Machine-learning estimates, not calculations

[ML-predicted HSE06 hybrid DFT] c-BN, W–O defect pair (WB–ON) (remark: shallow levels aren't counted): transition level ε(0/−) measured down from the CBM = 0.68 eV
[ML-HSE06 hybrid DFT] monoclinic HfO2 [P2_1/c], W–Re defect pair (WHf–ReHf) (remark: shallow levels aren't counted): transition level ε(−/2−) measured down from the CBM = 0.71 eV
[surrogate HSE06 hybrid DFT] rhombohedral LaAlO3 [R-3c], Zn–Mg defect pair (ZnLa–MgAl) (remark: shallow levels aren't counted): transition level ε(0/−) measured down from the CBM = 4.63 eV
[surrogate HSE06 hybrid DFT] beta-Ga2O3, C–Hf defect pair (C_i–Hf_Ga) (remark: shallow levels aren't counted): transition level ε(2+/+) measured down from the CBM = 1.44 eV
[surrogate HSE06 hybrid DFT] α-quartz SiO2, Li–I defect pair (Li_i–I_O) (remark: shallow levels aren't counted): transition level ε(2+/+) measured down from the CBM = 3.12 eV
[ML-HSE06 hybrid DFT] alpha-Al2O3, Na–Br defect pair (NaAl–BrO) (remark: shallow levels aren't counted): transition level ε(4+/2+) measured down from the CBM = 7.94 eV
[ML-HSE06 hybrid DFT] HfSiO4 [I41/amd], N on O's site next to Zn on Hf's site (remark: shallow levels aren't counted): donor ionization energy (+/0) = 5.18 eV
[ML-estimated HSE06 hybrid DFT] rock salt MgO, Hf–Cd defect pair (HfMg–CdMg) (remark: shallow levels aren't counted): donor ionization energy (+/0) = 0.91 eV
[ML-estimated HSE06 hybrid DFT] A-type La2O3, Na–Si defect pair (Na_i–Si_La) (remark: shallow levels aren't counted): transition level ε(2+/0) measured down from the CBM = 0.77 eV
[ML-estimated HSE06 hybrid DFT] cubic Y2O3 [Ia-3], Se–P defect pair (SeO–PO) (remark: shallow levels aren't counted): transition level ε(3+/+) measured down from the CBM = 3.3 eV
[ML-estimated HSE06 hybrid DFT] Si2N2O [Cmc2_1], vacancy–Ti defect pair (VO–TiSi) (remark: shallow levels aren't counted): transition level ε(−/2−) measured down from the CBM = 0.73 eV
[ML-estimated HSE06 hybrid DFT] wurtzite ZnO [P63mc], C on Zn's site next to a vacancy of O (remark: shallow levels aren't counted): transition level ε(4+/2+) measured down from the CBM = 1.36 eV
[estimated HSE06 hybrid DFT] wurtzite GaN, O–As defect pair (ON–AsGa) (remark: shallow levels aren't counted): transition level ε(+/−) measured down from the CBM = 0.05 eV
[ML-HSE06 hybrid DFT] rutile SnO2 [P4_2/mnm], Si–Ge defect pair (SiSn–GeSn) (remark: shallow levels aren't counted): transition level ε(2+/+) measured down from the CBM = 2.74 eV
[surrogate HSE06 hybrid DFT] diamond-cubic Ge, O–N defect pair (O_i–N_i) (remark: shallow levels aren't counted): transition level ε(0/−) measured down from the CBM = 0.13 eV
[surrogate HSE06 hybrid DFT] rutile GeO2 [P4_2/mnm], Ni–Ga defect pair (Ni_i–Ga_O) (remark: shallow levels aren't counted): transition level ε(7+/5+) measured down from the CBM = 3.27 eV